# Properties predicted by machine learning

With ML-r2SCAN+rVV10, we obtain for monolayer Bi2Te3 on HfSiS a rigid work of separation of 0.30 J/m2.